Surrogate-model predictions

{"formula": "Hf0.5Zr0.5O2 in hafnia's polar orthorhombic form, with Hf and Zr in alternate (001) planes", "case": "La on Hf's site next to Sc on Hf's site", "xc": "ML-predicted HSE06", "binding energy evaluated at the host's own trapped hole's level [eV]": 0.96}
{"formula": "ferroelectric orthorhombic HfO2", "case": "Sn occupying one Hf site and Ta on the Hf sublattice on neighbouring sites", "xc": "ML-predicted HSE06", "binding energy of the -1 complex [eV]": 0.52}
{"formula": "wurtzite ZnO", "case": "single Na atom replacing Zn and interstitial Ni side by side", "xc": "ML-estimated HSE06", "complex binding energy for total charge +1 [eV]": 1.52}
{"formula": "fluorite CaF2", "case": "As on Ca's site next to Zn on Ca's site", "xc": "surrogate HSE06", "complex binding energy with E_F at mid-gap [eV]": 0.48}